Machine-learning estimates, not calculations

Pt3Ge2(001) [Pnma] with an YSi(010) [Cmcm] overlayer
functional: estimated r2SCAN+rVV10
interfacial work of separation: 2.3 J/m2

C2/m NbTe2(10-1) on R-3m BaTiF6(01-12)
functional: estimated r2SCAN+rVV10
remark: this method failed a lab check: work of separation
interfacial work of separation: 0.2 J/m2